Approximate values: calculated results with some random noise added.

In this work, the association energy for neutral pair from neutral constituents (positive if bound) for the complex formed by a Mg substitutional on Ga and an O substitutional on P (Mg_Ga–O_P) in zinc-blende GaP (F-43m, No. 216) at the approximate hybrid DFT (HSE06) level is 3.1 eV.
Approximate HSE06+SOC puts the band offset CBM(second layer) − CBM(first layer) for Si0.125Ge0.875/Al0.375Ga0.625As0.5625P0.4375 on a (110) Ge substrate (remark: this method failed a lab check: barrier for electrons) at about 0.28 eV.
The approximate r2SCAN+rVV10 with HSE06 band edges data give the band offset VBM(bottom layer) − VBM(top layer) for WSe2/ZrSe3 bilayer (remark: this method failed a lab check: barrier for holes) as -0.76 eV.
The approximate r2SCAN (VASP, relaxed, force limit: 0.01, spin orbit: False) ΔΦBn for Sn_Si at the a-Zr0.50Si0.50/Si contact (plane 4, site 1, 4 Si neighbours, sample 2) is -0.1 eV.
If approximate hybrid DFT (HSE06) is used for the complex formed by a C substitutional on Al and a Si substitutional on Al (C_Al–Si_Al) in alpha-Al2O3 (R-3c, No. 167), the resulting (2+/1+) charge transition level above the VBM is about 4.2 eV.
The value we adopt for the approximate DFT (r2SCAN) association energy for F_O^{1+} + V_Mg^{2-} → (F_O–V_Mg)^{1-} (positive if bound) of the complex formed by a F substitutional on O and a Mg vacancy (F_O–V_Mg) in cubic MgO (Fm-3m, No. 225) is 1.59 eV.
In the case of the complex formed by a C substitutional on O and a Ge substitutional on Si (C_O–Ge_Si) in alpha-quartz SiO2 (P3221, No. 154) (remark: C_O–Ge_Si can rearrange into a lower defect), the association energy for Fermi energy at mid-gap (positive if bound) from approximate hybrid DFT (HSE06) is about 0.4 eV.
According to approximate PBE0, the (2-/3-) charge transition level above the VBM for the complex formed by a Hf substitutional on Si and a N vacancy (Hf_Si–V_N) in beta-Si3N4 equals 6.1 eV.
The predicted solute–vacancy pair binding energy (negative = repulsive) for Al-vacancy-assisted migration of Al-site Ta in cubic Al (Fm-3m, No. 225, fcc), using approximate DFT (r2SCAN), is 0.17 eV.
[approximate DFT (r2SCAN)] The upper limit on E_mig for 3D diffusion for N-vacancy-assisted migration of N-site F in hexagonal TaN (P-6m2, No. 187, WC-type) is about 5.77 eV.
This section concerns the complex formed by an O substitutional on N and a N vacancy (O_N–V_N) in cubic BN (remark: O_N–v_N can rearrange into a lower defect; at or just beyond a band edge in HSE06), whose (3+/2+) charge transition level below the CBM in approximate PBE0 is 6.57 eV.
For the complex formed by a F substitutional on O and a W substitutional on Hf (F_O–W_Hf) in monoclinic HfZrO4 (Pc, No. 7, modeled as an ordered alloy), the acceptor ionization energy (0/1-) at the approximate hybrid DFT (HSE06) level of theory is about 5.25 eV.
Method: approximate hybrid DFT (HSE06); property: metastable (3+/2+) charge transition level below the CBM; structure: As on N's site next to Zn on Ga's site in wurtzite GaN (P63mc) (remark: As_N–Zn_Ga(+3) can rearrange into a lower defect; As_N–Zn_Ga can rearrange into a lower defect); value: about 3.10 eV.
For Cu as an interstitial at the interface of Ge on Si0.25Ge0.75(001) (1.59×10¹⁴ per cm²) (remark: another sort of site lies lower; the alloy is an ordered stand-in), we find the approximate hybrid DFT (HSE06) energy of segregation to the interface from within Si0.25Ge0.75 to be about 0.07 eV.
For boron in hexagonal close-packed cobalt at 500 K, the approximate DFT (r2SCAN) ΔG_seg (bulk → GB) is about -0.93 eV.
Our approximate DFT (r2SCAN) estimate of the association energy for Ca_Zr^{0} + F_O^{1+} → (Ca_Zr–F_O)^{1+} (positive if bound) for Ca on Zr's site next to F on O's site in monoclinic ZrO2 (P21/c) (remark: the host may rearrange around Ca_Zr–F_O(+1); the host may rearrange around Ca_Zr(0)) is about 0.70 eV.
According to approximate HSE06+SOC, the band offset CBM(second layer) − CBM(first layer) for AlAs0.125Sb0.875/CdSe on a (110) GaAs0.25Sb0.75 substrate (remark: this method failed a lab check: barrier for electrons) equals -1.2 eV.
